Machine-learning estimates for possibly hypothetical materials.

We ran ML-r2SCAN shifted to the HSE06 gap on FrSbSe₅H₄ [P1̄] and found that its estimated absorption onset energy minus bandgap is 0.140 eV.

We ran ML-r2SCAN shifted to the HSE06 gap on GaCa₃N₃ [P2₁/c] and found that its estimated absorption onset energy minus bandgap is 0.088 eV.

We ran ML-r2SCAN shifted to the HSE06 gap on Li2HgSiSe4 [C2/c] and found that its estimated absorption onset energy minus bandgap is 0.149 eV.

When Ga₂BiOF₇ [Imm2] is calculated with ML-r2SCAN shifted to the HSE06 gap, the estimated absorption onset energy minus bandgap is 0.196 eV.

When Na3Ca2Al3Ag6F22 [Pm] is calculated with ML-r2SCAN shifted to the HSE06 gap, the estimated absorption onset energy minus bandgap is 0.956 eV.

When GaTeCl [Pnnm] is calculated with ML-r2SCAN shifted to the HSE06 gap with spin–orbit coupling, the estimated absorption onset energy minus bandgap is 0.119 eV.

We ran ML-r2SCAN shifted to the HSE06 gap with spin–orbit coupling on Y₃NaO₄Br₂ [Amm2] and found that its estimated absorption onset energy minus bandgap is 0.416 eV.

We ran ML-r2SCAN+rVV10 shifted to the HSE06 gap on Ca2SeI2 [P-3m1] and found that its estimated absorption onset energy minus bandgap is 0.802 eV.

We ran ML-r2SCAN+U shifted to the HSE06 gap on V₃CaBaCs₂F₁₂ [P1̄] and found that its estimated absorption onset energy minus bandgap is 1.185 eV.

When NaZrRhGe [F-43m] is calculated with ML-r2SCAN shifted to the HSE06 gap, the estimated absorption onset energy minus bandgap is 0.510 eV.

When C₁₄H₁₂CdSr₆O₂S₂ [P2₁/c] is calculated with ML-r2SCAN+rVV10 shifted to the HSE06 gap, the estimated absorption onset energy minus bandgap is 0.219 eV.

We ran ML-r2SCAN shifted to the HSE06 gap on Fe2LaCu2NbO8 [I4/mcm] and found that its estimated absorption onset energy minus bandgap is 0.138 eV.